Estimates, from a fitted model

Columns: ML-estimated thermal expansion coefficient [10⁻⁶ K⁻¹]; ML-estimated Debye temperature [K]
Cu<sub>4</sub>Nb<sub>2</sub>Gd<sub>3</sub>Rb<sub>3</sub>O<sub>15</sub> is 12.8 373
neodymium pyrogermanate (Nd<sub>2</sub>Ge<sub>2</sub>O<sub>7</sub>) is 8.2 435
Sc<sub>0.9</sub>Zr<sub>0.1</sub>Al<sub>3</sub> is 15.4 584
TlO<sub>2</sub> is 9.6 264
Li<sub>2.1</sub>P<sub>0.46</sub>S<sub>0.54</sub> is 24.1 567
Mo<sub>2</sub>Lu<sub>2</sub>O<sub>7</sub> is 8.1 448
Mn2SiNi is 12.3 482
Ni<sub>3</sub>O is 12.8 385
FeSi<sub>2</sub>HO<sub>6</sub> is 7.8 560
orthorhombic AlY<sub>3</sub>O<sub>6</sub> (Cmc2<sub>1</sub>) is 9.5 532
Cl<sub>2</sub>O<sub>5</sub>Sr<sub>3</sub>W is 16.0 267
rhombohedral Tl<sub>1.44</sub>Cu<sub>0.36</sub>S (R-3m) is 21.3 123
Li<sub>2</sub>F is 36.5 591
Lu<sub>1.9</sub>Yb<sub>0.1</sub>O<sub>3</sub> is 7.7 390
Mg<sub>3</sub>C<sub>2</sub> is 11.5 690
V<sub>2</sub>MnCa<sub>3</sub>CsO<sub>12</sub> is 11.0 366